Provenance: each value below was estimated by a machine-learned model emulating the named method, and none was calculated or measured. Some random noise has been added.

Method: ML-predicted HSE06; property: vacancy-dopant cluster binding energy (amount by which the neutral cluster lies below all its isolated neutral parts); structure: a vacancy whose nearest neighbours include two Si and two In in Ge; value: 2.3 eV.
Note that the ML-predicted HSE06 binding energy (neutral pair relative to its separate neutral parts, positive if bound) for the 1NN complex of an extra Sc atom on the monolayer with an added Zn atom on top of the layer in monolayer WS2 is 1.9 eV.
Within ML-predicted HSE06, the neutral-pair binding energy for substitutional C on the Si site immediately neighbouring the La-on-Si substitution in SiGe (F-43m) comes to 0.5 eV.
Based on ML-predicted r2SCAN, the relaxed work of separation (impurity left on the energetically preferred surface) for the Pd(001)/rutile-type RuO2(100) junction incorporating 7.2 atoms/nm² of H (remark: not checked against measurements) is estimated at 1.1 J/m².
As for the Hf_i defect attached to a complex of one vacancy and one Se on adjoining lattice sites in Si (remark: all defects neutral), the interstitial trapping energy with ML-predicted HSE06 comes out at about 3.5 eV.
The ML-predicted r2SCAN+rVV10 number for the work of separation (relaxed separated slabs minus the joined interface, per unit area, with the impurity on its preferred side) of the interface between Au(001) and C-ended WC(0001) (tungsten carbide structure) containing 4.6 atoms/nm² of O (remark: this method has passed no lab check, and failed one on pairs that react) is 1.6 J/m².
